Neural-network predictions for materials that may not exist (not calculations):

ML-r2SCAN meta-GGA gives ScMg8Cu4 (space group I4/mmm) a VLT (10 nm film) of 27.9 %.
ML-r2SCAN meta-GGA gives PrGa2Al20 (space group Fd-3m) a VLT (10 nm film) of 10.6 %.
ML-r2SCAN meta-GGA predicts that Mn3ScC2Se2 (space group P3m1) has a VLT (10 nm film) of 32.3 %.
ML-r2SCAN meta-GGA predicts that PtScNiGe2 (space group I-4m2) has a VLT (10 nm film) of 30.0 %.
ML-r2SCAN meta-GGA predicts that CaMgAgGe2 (space group I-4m2) has a VLT (10 nm film) of 30.7 %.
ML-r2SCAN+rVV10 predicts that Ni2CuTe6 (space group P-31m) has a VLT (10 nm film) of 23.5 %.
ML-r2SCAN meta-GGA predicts that Ni9In2Ga (space group P4/mmm) has a VLT (10 nm film) of 25.0 %.
ML-r2SCAN meta-GGA predicts that Mg5CuPd2 (space group P312) has a VLT (10 nm film) of 35.7 %.
ML-r2SCAN meta-GGA gives Mg2PtIn2 (space group I4_1/amd) a VLT (10 nm film) of 28.4 %.
ML-r2SCAN meta-GGA predicts that Mg2Rh6C (space group C2/m) has a VLT (10 nm film) of 21.0 %.
ML-r2SCAN+rVV10 predicts that ScIn6Bi4 (space group P-6m2) has a VLT (10 nm film) of 12.3 %.
ML-r2SCAN meta-GGA predicts that BaRu2In9 (space group P6/mmm) has a VLT (10 nm film) of 16.6 %.
ML-r2SCAN+rVV10 gives LaV4Pt2Se4S9 (space group R-3) a VLT (10 nm film) of 36.6 %.
ML-r2SCAN meta-GGA predicts that Ti3Tc2Pd (space group P4/mmm) has a VLT (10 nm film) of 14.7 %.
ML-r2SCAN meta-GGA gives BaScPb (space group P4/nmm) a VLT (10 nm film) of 30.0 %.
ML-r2SCAN meta-GGA gives PdPtCu6 (space group P4/mmm) a VLT (10 nm film) of 27.6 %.
ML-r2SCAN meta-GGA gives Hf4Sc4NiPtRh2 (space group I4/mmm) a VLT (10 nm film) of 29.6 %.
ML-r2SCAN meta-GGA gives CaPdSi (space group P2_1/c) a VLT (10 nm film) of 31.2 %.
ML-r2SCAN meta-GGA predicts that Ba3Al11 (space group Immm) has a VLT (10 nm film) of 15.8 %.
ML-r2SCAN meta-GGA gives Sn2BaS (space group R-3m) a VLT (10 nm film) of 35.2 %.
ML-r2SCAN meta-GGA gives NiPt2Te4 (space group C2/m) a VLT (10 nm film) of 28.4 %.
ML-r2SCAN meta-GGA predicts that Y4Ta3Sn (space group I4/mmm) has a VLT (10 nm film) of 24.9 %.
ML-r2SCAN meta-GGA gives La3Mg2Ga (space group Amm2) a VLT (10 nm film) of 22.5 %.
ML-r2SCAN meta-GGA predicts that MnPt12Ga3 (space group P4/mmm) has a VLT (10 nm film) of 12.6 %.
ML-r2SCAN meta-GGA gives Ba2Al2Ge3 (space group C2/m) a VLT (10 nm film) of 31.6 %.
ML-r2SCAN meta-GGA predicts that SrSi2Al (space group R-3m) has a VLT (10 nm film) of 30.2 %.
ML-r2SCAN meta-GGA predicts that SrPtZnSi2 (space group I-4m2) has a VLT (10 nm film) of 35.1 %.
ML-r2SCAN meta-GGA predicts that LaY7Cu16Pd24 (space group P6/mmm) has a VLT (10 nm film) of 23.3 %.
ML-r2SCAN meta-GGA gives Y3Ni4In (space group R-3m) a VLT (10 nm film) of 34.0 %.
ML-r2SCAN meta-GGA gives NiAgAs2 (space group P-3m1) a VLT (10 nm film) of 22.5 %.
ML-r2SCAN meta-GGA predicts that La2Mn4NiAu (space group Amm2) has a VLT (10 nm film) of 24.5 %.
ML-r2SCAN meta-GGA gives MgPd14Sn (space group P4/mmm) a VLT (10 nm film) of 25.1 %.